Machine-learning estimates, not calculations

formula, theory, remark, work of separation W_sep [J/m^2]
hexagonal Ni3N (10-11) on a hexagonal BaAg5 (10-10) substrate, ML-predicted r2SCAN+rVV10, -, 2.48
rhombohedral CuInO2 (11-20) on a cubic CsCl (100) substrate, ML-predicted r2SCAN+rVV10, -, 0.57
orthorhombic SrRuO3 (100) on a cubic MgAl2O4 (110) substrate, ML-predicted r2SCAN+rVV10, this method failed a lab check: work of separation, 2.85
hexagonal AlB2 (10-12) on a TaN (10-10) (P-6m2) substrate, ML-predicted r2SCAN+rVV10, -, 2.53